Estimates for ideal, clean interfaces

compound & theory & remark & work of separation [J/m²] \\
\hline
P6/mmm SrPd5(0001) on P63/mmc Co(10-11) & estimated r2SCAN+rVV10 & - & 3.47 \\
Pm-3m LuMg(100) on Pm-3m FeCo(110) & estimated r2SCAN+rVV10 & - & 3.43 \\
P42/mnm RuO2(110) on P63/mmc Co(0001) & estimated r2SCAN+rVV10 & - & 2.47 \\
orthorhombic CaH$_2$ (001) on a cubic Ge (111) substrate & estimated r2SCAN+rVV10 & - & 1.19 \\
cubic V$_3$Sb (100) on a tetragonal ZnAl$_2$Se$_4$ (100) substrate & estimated r2SCAN+rVV10 & this method failed a lab check: work of separation & 1.56 \\
hexagonal TiB$_2$ (10$\bar{1}$2) on a rhombohedral Ni$_3$Se$_2$ (01$\bar{1}$2) substrate & estimated r2SCAN+rVV10 & - & 2.67 \\
Si$_2$N$_2$O (110)/Cu$_3$Au (111) interface & estimated r2SCAN+rVV10 & this method failed its lab check & 1.7 \\
MoB (110)/TiAl (101) interface & estimated r2SCAN+rVV10 & this method has passed no lab check, and failed one on pairs that react & 3.72 \\
cubic Na (110) on a rhombohedral MoB$_2$ (10$\bar{1}$1) substrate & estimated r2SCAN+rVV10 & - & 1.79 \\
O-terminated PtCoO$_2$ (0001)/CuPd (110) interface & estimated r2SCAN+rVV10 & this method has passed no lab check, and failed one on pairs that react & 2.84 \\
cubic ThN (100) on a cubic NaF (100) substrate & estimated r2SCAN+rVV10 & this method failed a lab check: work of separation & 0.52 \\
P21/c Co2Al9(101) on P63/mmc Tc(0001) & estimated r2SCAN+rVV10 & - & 4.01 \\